Machine-learning estimates, not calculations

Q: What does ML-predicted HSE06 give for the La_In substitutional defect immediately neighbouring Cl occupying one P site in zinc-blende InP (remark: shallow levels aren't counted)?
A: The +2/+1 ionization level above the VBM is 1.09 eV.

Task: estimate the ML-predicted HSE06 result for the nearest-neighbour pair of Sn occupying one Hf site and substitutional Na on the Hf site in monoclinic HfO2 (remark: shallow levels aren't counted).
Answer: thermodynamic -1/-3 level above the valence band 1.73 eV